# Output of a DFT surrogate for known or invented materials

- Ge₃LaMgSn₃ (P6̄2m): ML-r²SCAN bulk resistivity at room temperature 60 uOhm cm
- CCr₂ (Pnnm): ML-r²SCAN bulk resistivity at room temperature 50 uOhm cm
- OSc₂Zr (P6₃/mmc): ML-r²SCAN bulk resistivity at room temperature 75 uOhm cm
- CoNiZr (P3̄): ML-PBEsol bulk resistivity at room temperature 94 uOhm cm
- CuHfPSi (P4/nmm): ML-r²SCAN bulk resistivity at room temperature 15.0 uOhm cm
- MgHg5As (P4/mmm): ML-PBEsol + spin-orbit coupling bulk resistivity at room temperature 33.2 uOhm cm
- Ti2Nb3Cu2 (I4/mmm): ML-r²SCAN bulk resistivity at room temperature 43.9 uOhm cm
- Be₅CoPd₃ (I4mm): ML-PBEsol bulk resistivity at room temperature 8.3 uOhm cm
- CaCu₂Ga₃ (P6/mmm): ML-PBEsol bulk resistivity at room temperature 10.5 uOhm cm
- Ca3LaP8Ir6Rh2 (I-4m2): ML-r²SCAN bulk resistivity at room temperature 77 uOhm cm
- Au₄CaSn₂ (R3̄): ML-r²SCAN bulk resistivity at room temperature 49 uOhm cm
- Sc2Ga2CuAgIr2 (C2/m): ML-r²SCAN bulk resistivity at room temperature 33.7 uOhm cm